Machine-learning estimates, not calculations

At the ML-predicted HSE06 level, the Sn_Hf-Ni_i pair in monoclinic HfO2 shows a binding energy (attraction positive) for Sn_Hf(-2) + Ni_i(-1) → Sn_Hf–Ni_i(-3) of 0.27 eV.